Estimates, from a fitted model

For each compound: ML-estimated thermal conductivity [W/(m K)]; ML-estimated volume per atom V₀ [Å³]
Cs2In2S9: 0.80 29.0
GaNaSe2: 1.62 24.2
AsFeNb: 9.7 14.31
Cl4GeI2K2: 0.61 31.7
InPt6Si12Tb3: 9.8 17.13
AgNa3Te2: 0.91 29.3
Au0.915Pb0.085: 58 17.69
Cd0.95Hg0.05Cl2: 1.50 25.1
CdGaMo: 11.4 17.13
GePt2Se12V4: 1.83 21.0
HoNi2P4: 9.2 15.24
Yb1.88Sc0.12Si2O7: 4.42 12.46
CsIn5Se8: 0.80 30.2
AsIrZr: 5.4 16.68
BeBiCl2Se: 0.98 24.2
neodymium digermanate: 2.21 13.26
FeAs3: 6.1 16.82
Ba0.0296Ca2.9284Mn0.003Al1.94Fe0.099Si3O12: 7.0 10.44
La2Ge2Se5: 0.78 25.7
Gd2O13Te5: 1.27 14.88
K2MgO2: 2.82 17.09
Mg3Te7Zr2: 1.01 28.9
HfO3Pt: 9.7 11.75
Al12.96Y0.04Tl3Se21: 0.78 26.3